Machine-learning estimates, not calculations

ML-HSE06 run on wurtzite GaN, complex of hafnium replacing a gallium atom and oxygen at a nitrogen site finished: association energy for Hf_Ga(+1) + O_N(+1) + 2 e⁻ → Hf_Ga–O_N(0) = -0.25 eV
estimated HSE06 run on α-quartz SiO2 [P3221], B on Si's site next to Ca on Si's site finished: pair binding energy for a Fermi level at mid-gap = -0.32 eV
ML-HSE06 run on 4H-SiC [P63mc], I_Si-Cr_i complex finished: fixed-charge binding energy (q = -1) = 1.84 eV